Note: every value here is a machine-learned estimate of the named method's result; none was calculated or measured. Some random noise has been added.

Q: What is the ML-estimated HSE06 pair binding energy for one Li atom in an interstitial position captured by the V_O defect in anatase TiO2 (remark: all defects neutral)? A: 0.7 eV.
The short answer is that the ML-estimated HSE06 pairwise binding energy for Se substituting for Sb with Se occupying one Sb site as its nearest neighbour in GaSb (remark: all defects neutral) is about 0.0 eV.
For one Fe atom in an interstitial position next to one Te atom in place of a host O atom in Y2O3, we find the ML-estimated HSE06 binding energy (separated minus paired, all defects neutral) to be 0.2 eV.
Modelling Li at an interstitial site with an interstitial Sc atom as its nearest neighbour in zinc-blende CdTe with ML-estimated HSE06, one finds that the pair dissociation energy (energy needed to split the neutral pair into isolated neutral defects) is 0.69 eV.
In this work, the pairwise binding energy for ZrO2 (P21/c) containing Cr substituting for Zr and Na occupying one Zr site as nearest neighbours (remark: all defects neutral) at the ML-estimated HSE06 level is 2.3 eV.
Checked the ML-estimated HSE06 binding energy (neutral pair relative to its separate neutral parts, positive if bound) for a single Fe adatom immediately neighbouring a single P atom replacing Se in monolayer MoSe2 and got 1.5 eV.
When Y2O3 (Ia-3) with interstitial C sitting right next to the O vacancy is treated with ML-estimated HSE06, the pair binding strength (energy by which the neutral pair lies below its separate neutral constituents) is about 4.8 eV.
Turning to a defect pair in In2O3 with a single P atom replacing O next to substitutional Sb on the In site, the ML-estimated HSE06 defect-pair binding energy (all species neutral, positive for attraction) amounts to 1.2 eV.
For the binding energy (separated minus paired, all defects neutral) for the N interstitial next to Sn on the Zn sublattice in ZnO (P63mc), the ML-estimated HSE06 value is about 2.26 eV.
The neutral-state binding energy obtained with ML-estimated HSE06 for the first-neighbour pair formed by the Al_i defect and Ti substituting for B in zinc-blende BAs is about 2.5 eV.
